Output of a DFT surrogate for real and hypothetical materials (not first-principles results).

Within ML-r²SCAN, Al3Lu on amorphous HfO2 (remark: a learned potential made the glass; this method failed a lab check) is found to have a WF_eff of 3.5 eV.
the interface between Al3Ir and HfO2 was studied in ML-r²SCAN (remark: a learned potential made the glass; this method failed a lab check), where its WF_eff equals 3.5 eV.
the interface between IrSr and ZrO2 was studied in ML-r²SCAN (remark: a learned potential made the glass; this method failed a lab check), where its WF_eff equals 3.6 eV.
the interface between crystalline TcYC2 and Al2O3 was studied in ML-r²SCAN (remark: a learned potential made the glass; this method failed a lab check), where its WF_eff equals 3.6 eV.